Neural-network predictions for possibly hypothetical materials (not first-principles results).

Q: What does ML-r2SCAN meta-GGA give for LuY3Ti4O14 in R-3m?
A: The static permittivity is 126.

Q: What does ML-r2SCAN meta-GGA give for Hf0.66Sr0.22Al0.12O1.72 glass (remark: a learned potential made the glass)?
A: The static dielectric constant is 15.9.

Q: What does ML-r2SCAN meta-GGA give for the (010) facet of SmKP4O12 in #15 (remark: 4f levels left out)?
A: The ionization potential is 7.55 eV.

Task: estimate the ML-r2SCAN meta-GGA result for the (103) facet of ZnCdMg2S4 in #121.
Answer: surface energy 0.71 J/m²

Q: What does ML-HSE06 hybrid DFT give for Pr2Ti2O7 in P21?
A: The electronic permittivity is 4.81.

Q: What does ML-r2SCAN meta-GGA give for IrTaRa4Ba2O12 in #2?
A: The electronic permittivity is 5.55.

Q: What does ML-GW (G0W0 from r²SCAN) give for BiScMoS6 in P-31c?
A: The predicted band gap is 0.56 eV.

Task: estimate the ML-r2SCAN meta-GGA result for Zr4NSe5 in #12.
Answer: energy of formation -1.57 eV per atom

Task: estimate the ML-r2SCAN meta-GGA result for CuHf2C in #216 (remark: without LO-TO splitting).
Answer: top optical phonon 583 cm⁻¹

Q: What does ML-r2SCAN meta-GGA give for Ca2GaFe2Sb in F-43m?
A: The bulk modulus is 57 GPa.

Task: estimate the ML-r²SCAN+rVV10 result for SiZrOxNy glass (Si:Zr = 69:31, O:N = 21:79) (remark: a learned potential made the glass).
Answer: density 3.88 g/cm³

Q: What does ML-r²SCAN+rVV10 give for single-layer SnSe contacted by ZrSiTe?
A: The unrelaxed work of separation is 0.36 J/m².

Task: estimate the ML-r2SCAN meta-GGA result for In2Se in #194.
Answer: plasma frequency 3.53 eV

Task: estimate the ML-r²SCAN+U and HSE06 result for Fe2Cr2HoGe2O11 in #82.
Answer: static permittivity 16.1

Q: What does ML-r²SCAN+rVV10 give for Er6KCI12 in #148 (at 300 K)?
A: The isotopically pure lattice thermal conductivity is 0.52 W/(m K).

Task: estimate the ML-HSE06 hybrid DFT result for a copper interstitial defect (Cu_i) in MgF2 in #136 (remark: further charges may be stable).
Answer: transition level above valence band (0/-1) 8.36 eV